Formula & Space group & System & Method & ΔE$_{f}$ [eV] \\
\hline
triclinic Ta$_{4}$Ti$_{3}$Nb$_{4}$Ni$_{2}$B$_{8}$ & P-1, No. 2 & neutral B vacancy defect, B-rich limit & ML-DFT (r2SCAN) & 3.1 \\
rhombohedral BaCd$_{2}$(AsO$_{4}$)$_{2}$ & R-3, No. 148 & neutral O vacancy defect, O-rich limit & ML-DFT (r2SCAN) & 2.4 \\
Mg10InSn8Pd4 & Pmmn & neutral Pd vacancy, Pd-rich & ML-DFT (r2SCAN) & 1.8 \\
tetragonal ordered ZnGe$_{0.5}$Si$_{0.5}$P$_{2}$ & I-4, No. 82 & neutral Zn vacancy defect, Zn-rich limit & ML-DFT (r2SCAN) & 3.4 \\
YCuIn2 & Cmcm & neutral Y vacancy, Y-rich & ML-DFT (r2SCAN) & 2.3 \\
Sr2Ag6Al & Cmcm & neutral Sr vacancy, Sr-rich & ML-DFT (r2SCAN) & 2.4 \\
rhombohedral Sc$_{3}$STe$_{2}$ & R-3m, No. 166 & neutral Sc vacancy defect, Sc-rich limit & ML-r2SCAN+rVV10 & 1.0 \\
CZGeS & Pmn21 & neutral zinc vacancy (VZn), zinc chemical potential at its upper limit & ML-DFT (r2SCAN) & 2.0 \\
BaCa3Ti2Sn2O12 & Fm-3m & neutral O vacancy, O-rich & ML-DFT (r2SCAN) & 4.7 \\
monoclinic Sr$_{2}$Si$_{2}$H$_{9}$F$_{3}$ & P2$_{1}$/c, No. 14 & neutral Sr vacancy defect, Sr-rich limit & ML-DFT (r2SCAN) & 7.9 \\
orthorhombic NaCaH$_{3}$ & Pnma, No. 62 & neutral H vacancy defect, H-rich limit & ML-DFT (r2SCAN) & 1.5 \\
Ta6Ni7Sn7 & R3 & neutral Sn vacancy, Sn-rich & ML-DFT (r2SCAN) & 3.8 \\
tetragonal AgAsS$_{2}$ & I-42d, No. 122 & neutral S vacancy defect, S-rich limit & ML-DFT (r2SCAN) & 1.2 \\
hexagonal CaHgSi & P6$_{3}$mc, No. 186 & neutral Hg vacancy defect, Hg-rich limit & ML-DFT (r2SCAN) & 0.9 \\
TaPt2 & I4/mmm & neutral Ta vacancy, Ta-rich & ML-DFT (r2SCAN) & 3.6 \\
trigonal Sr$_{3}$ZrMn$_{2}$NiPdO$_{11}$ & P-3m1, No. 164 & neutral Mn vacancy defect, Mn-rich limit & ML-r2SCAN+U & 6.2 \\
cubic Cu$_{3}$Ga & Fm-3m, No. 225 & neutral Cu vacancy defect, Cu-rich limit & ML-DFT (r2SCAN) & 0.3 \\
tetragonal Li$_{2}$HfN$_{2}$ & P4$_{2}$/nmc, No. 137 & neutral N vacancy defect, N-rich limit & ML-DFT (r2SCAN) & 4.5 \\
tetragonal NaBeZn$_{2}$AgO$_{4}$ & I4/m, No. 87 & neutral O vacancy defect, O-rich limit & ML-DFT (r2SCAN) & 3.6 \\
trigonal Mn$_{4}$Ni$_{5}$Ga$_{3}$ & P3m1, No. 156 & neutral Mn vacancy defect, Mn-rich limit & ML-DFT (r2SCAN) & 0.4 \\
monoclinic BiTi$_{2}$O$_{4}$ & C2/m, No. 12 & neutral O vacancy defect, O-rich limit & ML-DFT (r2SCAN) & 5.3 \\
monoclinic ordered Hg$_{0.4}$Zn$_{0.6}$S & C2, No. 5 & neutral Zn vacancy defect, Zn-rich limit & ML-r2SCAN+rVV10 & 3.8 \\
rock-salt MgO & - & neutral Mg vacancy defect, Mg-rich limit & ML-r2SCAN+U & 9.5 \\
monoclinic Cs$_{3}$Ga$_{3}$Te$_{2}$S$_{4}$ & C2/c, No. 15 & neutral S vacancy defect, S-rich limit & ML-r2SCAN+rVV10 & 2.4 \\